# Values estimated by a neural network for possibly hypothetical materials (not simulated directly)

ML-r²SCAN run on Ag3BiS8Sc3 (space group No. 166) finished: formation energy per atom = -1.15 eV per atom